Machine-learning estimates for known or invented materials (not calculations).

Cd in Co at 550 K; ML-r2SCAN; GB segregation free energy: -0.68 eV
aluminum containing dissolved phosphorus at 500 kelvin; ML-r2SCAN; GB segregation free energy: -0.60 eV
cobalt containing dissolved zinc at 750 kelvin; ML-r2SCAN; GB segregation free energy: -0.16 eV
Br in an hcp Co matrix (T = 600 K); ML-r2SCAN; GB segregation free energy: -1.11 eV
Sn in W at 600 K; ML-r2SCAN; GB segregation free energy: -1.55 eV
copper containing dissolved indium at 900 kelvin; ML-r2SCAN; GB segregation free energy: -0.54 eV
Y in Rh at 500 K; ML-r2SCAN; GB segregation free energy: -1.22 eV
platinum containing dissolved lead at 450 kelvin; ML-r2SCAN; GB segregation free energy: -0.61 eV